| formula | theory | remark | result |
|---|---|---|---|
| a-Al₆₆H₅Ni₂₉ (ρ = 3.092 g/cm³) | ML-r2SCAN+rVV10 | a learned potential made the glass | Young's modulus 204 GPa |
| Td-WTe₂/monolayer WSi₂N₄ junction | ML-r2SCAN+rVV10 with HSE06 band edges | this method failed a lab check | ΦBn 1.58 eV |